These calculated values have been blurred a little, so none is exact.

The approximate r2SCAN functional places the lowest energy found relative to the nearest-neighbour configuration for defects 4.53 Å apart in charge state -2 for a La substitutional on Hf next to a N substitutional on O (LaHf–NO) in tetragonal hafnium orthosilicate (HfSiO4) (I41/amd, no. 141) at about -0.20 eV.
The approximate HSE06 result for the association energy (energy cost of separating the pair) for C_O[-2] + Ga_Hf[-1] -> (C_O–Ga_Hf)[-3] of a C substitutional on O next to a Ga substitutional on Hf (CO–GaHf) in monoclinic ordered Hf0.5Zr0.5O2 (Pc, no. 7, alloy in an ordered configuration) is about 0.7 eV.
In approximate r²SCAN with HSE06 band edges, the n-type Schottky barrier associated with the W2B/AlSb (001) contact (remark: this method failed its lab check) is about 0.66 eV.
The approximate r²SCAN+rVV10 with HSE06 band edges functional places the p-type Schottky barrier for Fd-3m MgCu2 (110) deposited on Pnma Sb2Se3 (100) (remark: this method failed a lab check: a barrier's change between two metals on one substrate) at about 0.7 eV.
Question: For substitutional In on the Al or Ga site at the Al0.25Ga0.75N/GaN(0001) heterointerface (2.85·10¹⁴ at./cm²), what is the change in the band discontinuities ΔEv and ΔEc (Al0.25Ga0.75N minus GaN) in approximate r2SCAN? Answer: about -0.09 eV.
Method: approximate HSE06; property: metastable ε(0/-1) − Ev; structure: a Ca substitutional on Hf (CaHf) in monoclinic hafnia (P21/c, no. 14) (remark: the host may rearrange around Ca_Hf(0)); value: 2.09 eV.
At the approximate HSE06 with spin–orbit coupling level, the electron injection barrier shift for the Sn-doped a-Mo0.33Si0.67/Si contact (sample 2, dopant on Si site 1 in plane 2, with 4 Si neighbors) is -0.02 eV.
The approximate HSE06 prediction for the association energy (energy cost of separating the pair) for Fermi energy at mid-gap of a B substitutional on Si next to the H interstitial (B_Si–H_i) in 3C-silicon carbide is about 2.32 eV.
Note on Ga migration by the vacancy mechanism in BeO (P63mc, wurtzite, on Be's site, paired with a vacancy of Be, charge -1): highest TS energy among impurity hops with approximate HSE06 is 1.07 eV.
Within approximate HSE06, the migration barrier in the (1 0 0) plane for migration of the Sb interstitial in monoclinic zirconium dioxide (-1 charge state) comes to about 2.0 eV.
Based on approximate LDA (Quantum ESPRESSO, on a learned potential's structure, mesh ang: 48), the segregation energy normalized by the number of defects for a Σ3(111) twin boundary in Rh with H occupying interstitial position 1 is estimated at 0.15 eV.
Method: approximate r²SCAN+rVV10; property: work of separation (WoS); structure: a P21/c La2Si2O7 (011)/Pna21 ZnSiN2 (010) junction; value: about 0.92 J/m².
Note on a Ca substitutional on La next to a missing La atom (CaLa–VLa) in rhombohedral LAO (R-3c, no. 167) (remark: the host may rearrange around Ca_La–v_La(0); Ca_La–v_La(-4) may not be converged): ε(0/-4) − Ev with approximate PBE0 is about 1.35 eV.
In the case of Si on Ga's site next to a vacancy of Zn in InGaZnO4 (P2/m, an ordered alloy) (remark: the host may rearrange around v_Zn(0)), the association energy (energy cost of separating the pair) for neutral defects from approximate HSE06 is 2.84 eV.
Applied to Mg on In's site next to P on In's site in zinc-blende InP (F-43m), approximate HSE06 gives the association energy (energy cost of separating the pair) for neutral defects as about 1.19 eV.
If you need the lowest site segregation energy ΔE_seg for Ru alloyed with vanadium (T = 800 K), approximate r2SCAN gives -0.2 eV.
This section concerns Ag migration by the interstitial mechanism in WSe2 (P63/mmc, bulk 2H, charge +1), whose migration barrier in the (0 0 1) plane in approximate r2SCAN is 0.90 eV.
